Machine-learning estimates, not calculations

We ran ML-predicted r2SCAN+rVV10 on orthorhombic LaAsTe(100) covered by orthorhombic Ta$_{5}$B$_{6}$(010) (remark: this method failed a lab check: work of separation) and found that its ideal work of separation is 1.16 J m⁻².
When Pnma Pt2Ge3(100) on Pm-3n V3Sn(111) is calculated with ML-predicted r2SCAN+rVV10, the ideal work of separation is 4.22 J m⁻².
When body-centered cubic K(100) covered by tetragonal TaMoN(001) is calculated with ML-predicted r2SCAN+rVV10, the ideal work of separation is 0.58 J m⁻².
When the Al$_{3}$Sc(111)/PtCoO$_{2}$(11−20) (delafossite type) interface is calculated with ML-predicted r2SCAN+rVV10 (remark: this method has passed no lab check, and failed one on pairs that react), the ideal work of separation is 3.52 J m⁻².
We ran ML-predicted r2SCAN+rVV10 on Cu(001) on NbB(010) (CrB structure) (remark: this method has passed no lab check, and failed one on pairs that react) and found that its ideal work of separation is 3.61 J m⁻².
We ran ML-predicted r2SCAN+rVV10 on cubic KZnF$_{3}$(110) covered by cubic TlBr(110) and found that its ideal work of separation is 0.64 J m⁻².
When rhombohedral NiS(11-20) covered by cubic Ta$_{3}$Al$_{2}$C(110) is calculated with ML-predicted r2SCAN+rVV10, the ideal work of separation is 3.69 J m⁻².
We ran ML-predicted r2SCAN+rVV10 on B1 CdO(100) covered by hexagonal Nb$_{3}$Se$_{4}$(11-20) (remark: this method failed a lab check: work of separation) and found that its ideal work of separation is 0.82 J m⁻².